These calculated values have been blurred a little, so none is exact

| Formula | System | Theory | Remark | Result |
|---|---|---|---|---|
| monoclinic ZrO2 | interstitial fluorine next to interstitial fluorine | approximate HSE06 | F_i can rearrange into a lower defect | binding energy for F_i(-1) + F_i(-1) → F_i–F_i(-2) -0.08 eV |
| monoclinic HfO2 | interstitial O beside Nb substituting for Hf | approximate HSE06 | Nb_Hf–O_i(+1) is lower with its parts further apart | fixed-charge binding energy (q = +1) 0.16 eV |
| Hf0.5Zr0.5O2 in hafnia's polar orthorhombic form, with Hf and Zr in alternate (001) planes | complex of F at a site normally held by O and one F atom in place of a host O atom at nearest-neighbour separation | approximate HSE06 | - | fixed-charge binding energy for F_O(+1) + F_O(+1) → F_O–F_O(+2) -0.13 eV |
| silicon | single Au atom replacing Si paired with the Bi_Si substitutional defect at nearest-neighbour distance | approximate HSE06 | - | complex binding energy for total charge 0 0.77 eV |